Please note that all values here are machine-learned estimates of the indicated method's results, not actual calculations or measurements. Some random noise has been added.

Surrogate HSE06 hybrid DFT complex binding energy for neutral pair from neutral constituents (> 0 is attractive) for a pair made of O-site C and C at an interstitial site in cubic In2O3: 2.93 eV.
The association energy for neutral defects (energy released on pairing) obtained with surrogate HSE06 hybrid DFT for a pair made of a substitutional oxygen impurity and a substitutional phosphorus impurity in carbon (C) (Fd-3m) is about 2.4 eV.
For the (Ag$_\text{i}$ + Vac$_\text{In}$) complex in ZB indium(III) phosphide, the binding energy (positive if they attract) (between neutral defects) at the surrogate HSE06 hybrid DFT level of theory is about 3.1 eV.
Surrogate HSE06 hybrid DFT predicts the pairing energy (energy released on pairing) for neutral defects for the rhenium-germanium pair (Re_Ga–Ge_Ga) in GaInO4Zn (P2/m, #10, atomically ordered alloy) to be -0.1 eV.
Surrogate HSE06 hybrid DFT predicts the pair binding energy (neutral defects, energy released on pairing) for a Ni–Be defect pair (Ni_{Ti}–Be_{Ti}) in rutile (titanium(IV) oxide) to be 0.3 eV.
The entry for the Li adatom and the Be_Te substitutional defect on neighbouring sites in ML molybdenum ditelluride records the surrogate HSE06 hybrid DFT pairing energy (isolated neutral defects minus neutral pair, positive if bound) as about 1.37 eV.
For the ($\mathrm{F_{Se}}$ + $\mathrm{Cl_{Se}}$) complex in 2H-WSe$_2$, the surrogate HSE06 hybrid DFT binding energy for neutral defects (energy cost of separating the pair) is 0.2 eV.
For the Cr_{Zn}-Sᵢ associate in wurtzite ZnO (P6₃mc, No. 186), we find the surrogate HSE06 hybrid DFT Eb (energy released on pairing) for neutral defects to be 2.4 eV.
With exchange and correlation described by surrogate HSE06 hybrid DFT, the pairing energy (neutral defects, positive means attraction) for a vacancy of O next to interstitial B in tetragonal SrTiO3 (I4/mcm) is -0.6 eV.
Going by surrogate HSE06 hybrid DFT, the E_b (energy released on pairing) for neutral pair from neutral constituents for the complex formed by a silicon atom occupying a boron lattice site and a vanadium interstitial in BN (F-43m, No. 216) should be about 1.37 eV.
The table lists the surrogate HSE06 hybrid DFT complex binding energy for neutral pair from neutral constituents (> 0 is attractive) for a pair made of substitutional Be on the Al site and substitutional Pt on the Al site in alpha-alumina as 1.45 eV.
